Estimates, from a fitted model

ML-estimated microhardness [GPa]:
SbPt3, 2.7
Nb0.97Rh0.03, 1.5
As0.4P0.6, 3.5
Eu3Ga5Se12, 2.7
EuSi3, 5.4
SrFeCuS3, 2.2
Si0.9Sn0.1, 8
iron monoantimonide, 4.8
HfNiSi, 10
Co7B3, 12
Ba0.5Eu0.5Ge3Pt, 4.6
TbZn3P3, 5.0
Nb0.69Hf0.31C0.93, 23
TiCoNiAgSn, 5.0
Nb2VSe3.8S0.2, 4.4
Rh2SO6, 10
SrCl5, 0.59
HoLaAgS3, 2.5
KMn2Sb2, 1.7
Cu4PbS3, 1.2
La1.14Er1.86NbO7, 7.9
Sc3BPt2, 7.7
TbTm4, 0.62
Mg3Sb0.94Bi1.06, 0.68